Estimates from a network trained on simulations for materials that may not exist

ML-DD-RSH-CAM predicts that an Al atom occupying a Zn lattice site in AgZn3GaS5 in P1 (remark: further charges may be stable) has an E(+/0) - E_VBM of 3.5 eV.
ML-HSE06 hybrid DFT predicts that a native Li interstitial in Li3BSe3 in Pnma (remark: further charges may be stable) has an E(+/0) - E_VBM of 2.9 eV.
ML-r2SCAN with HSE06 band edges gives a Cl atom occupying an O lattice site in Ag2W2O7 in P-1 (remark: further charges may be stable) an E(+/0) - E_VBM of 2.1 eV.
ML-DD-RSH-CAM predicts that a vanadium atom occupying a Cd lattice site in Cd2ZnSe3 in Imm2 (remark: further charges may be stable) has an E(+/0) - E_VBM of 1.3 eV.
ML-r2SCAN with HSE06 band edges predicts that Sc on Tb's site in Tb2S3 in Pnma (remark: further charges may be stable; 4f levels left out) has an E(+/0) - E_VBM of 0.0 eV.
ML-r2SCAN with HSE06 band edges gives the O vacancy in SrNi(ZrO3)2 in R-3 (remark: further charges may be stable) an E(+/0) - E_VBM of 3.5 eV.
ML-r2SCAN with HSE06 band edges predicts that a native Zr interstitial in Ba3ZrO5 in C2 (remark: further charges may be stable) has an E(+/0) - E_VBM of 4.1 eV.
ML-DD-RSH-CAM predicts that a Se atom occupying a P lattice site in InP in P6_3mc (remark: further charges may be stable) has an E(+/0) - E_VBM of 1.6 eV.
ML-DD-RSH-CAM gives the F vacancy in RbAu2F7 in C2/c (remark: further charges may be stable) an E(+/0) - E_VBM of 4.0 eV.
ML-HSE06 hybrid DFT gives the O vacancy in Ba3YSc2Cu3O9 in P-1 (remark: further charges may be stable) an E(+/0) - E_VBM of 1.9 eV.
ML-r2SCAN with HSE06 band edges predicts that a native Sc interstitial in ordered Ga0.25Sc0.75N in Pm (remark: further charges may be stable) has an E(+/0) - E_VBM of 2.2 eV.
ML-r2SCAN with HSE06 band edges gives a Sn atom occupying a Bi lattice site in Bi6ZrO8(PO4)2 in C2 (remark: further charges may be stable) an E(+/0) - E_VBM of 2.0 eV.
ML-r2SCAN with HSE06 band edges predicts that a F atom occupying an O lattice site in BaTi5O11 in P2_1/c (remark: further charges may be stable) has an E(+/0) - E_VBM of 3.7 eV.
ML-HSE06 hybrid DFT predicts that H at an interstitial site in K4Ba2WO7 in R-3 (remark: further charges may be stable) has an E(+/0) - E_VBM of 3.4 eV.
ML-DD-RSH-CAM predicts that a C atom occupying a Sb lattice site in Ca2AuSb in Fm-3m (remark: further charges may be stable) has an E(+/0) - E_VBM of 0.0 eV.
ML-HSE06 hybrid DFT predicts that an As atom occupying a Se lattice site in HfSe3 in P2_1/m (remark: further charges may be stable) has an E(+/0) - E_VBM of 0.1 eV.
ML-r2SCAN with HSE06 band edges gives a Sc-on-Sr antisite in SrSc2O4 in Cmcm (remark: further charges may be stable) an E(+/0) - E_VBM of 4.4 eV.
ML-HSE06 hybrid DFT predicts that a native Te interstitial in Zn3BeTe4 in Pmn2_1 (remark: further charges may be stable) has an E(+/0) - E_VBM of 0.3 eV.
ML-HSE06 hybrid DFT predicts that a La atom occupying a Ca lattice site in Ca2Ge7O16 in P-4b2 (remark: further charges may be stable) has an E(+/0) - E_VBM of 5.1 eV.
ML-r2SCAN with HSE06 band edges predicts that a native H interstitial in KTl(SH)2 in I4/m (remark: further charges may be stable) has an E(+/0) - E_VBM of 1.8 eV.
ML-HSE06 hybrid DFT predicts that a Zr atom occupying an Y lattice site in YF3 in Pm-3m (remark: further charges may be stable) has an E(+/0) - E_VBM of 7.6 eV.
ML-r2SCAN+rVV10 with HSE06 band edges gives H at an interstitial site in MoTe2 in P6_3/mmc (remark: further charges may be stable) an E(+/0) - E_VBM of 0.9 eV.
ML-HSE06 hybrid DFT gives O on Sb's site in ZrRhSb in F-43m (remark: further charges may be stable) an E(+/0) - E_VBM of 0.2 eV.
ML-HSE06 hybrid DFT predicts that H at an interstitial site in AgCd2GaSe4 in I-42m (remark: further charges may be stable) has an E(+/0) - E_VBM of 1.4 eV.